Estimated by a model fitted to DFT

Formula	Method	Remark	Interfacial work of separation [J m⁻²]
P-62m Pd2Si(11-21) on P63/mmc Zr(0001)	ML-r2SCAN+rVV10	-	3.8
YB4 (110)/NbP (101) interface	ML-r2SCAN+rVV10	-	2.81
LaCuO3 (01-12)/PtIn2 (111) interface	ML-r2SCAN+rVV10	-	2.81
V (110)/ZnAl2O4 (110) interface	ML-r2SCAN+rVV10	this method failed a lab check: work of separation	2.61
Sc2C (0001)/ScAl3N4 (010) [wurtzite (11-20)] interface	ML-r2SCAN+rVV10	this method failed a lab check: work of separation	2.26
Cmcm ScSi(010) on Fd-3m HfMo2(110)	ML-r2SCAN+rVV10	-	3.13
IrO2 (110)/WSi2 (101) interface	ML-r2SCAN+rVV10	-	2.98
K (100)/YScO3 (100) interface	ML-r2SCAN+rVV10	this method failed a lab check: work of separation	0.54
Mo3Ga (111)/RbDyO2 (0001) interface	ML-r2SCAN+rVV10	this method failed a lab check: work of separation	0.54
P42/mnm TaO2(110) on Fm-3m LiBr(100)	ML-r2SCAN+rVV10	this method failed a lab check: work of separation	0.86
Sr3V2O8 (01-12)/CeO2 (110) interface	ML-r2SCAN+rVV10	-	1.24
HfGe2 (001)/ZrS3 (001) interface	ML-r2SCAN+rVV10	this method failed a lab check: work of separation	0.72
Pm-3m HfRu(110) on Pmn21 Ag3PS4(100)	ML-r2SCAN+rVV10	this method failed a lab check: work of separation	2.24
Al (001) bonded to rutile-type SnO2 (100)	ML-r2SCAN+rVV10	this method failed a lab check: a work of adhesion's change between two substrates	2.73
NdB6 (111)/TaSe3 (10-1) interface	ML-r2SCAN+rVV10	-	0.54
Fm-3m Al(111) on Fm-3m Cs2ZrCl6(110)	ML-r2SCAN+rVV10	this method failed a lab check: work of separation	0.2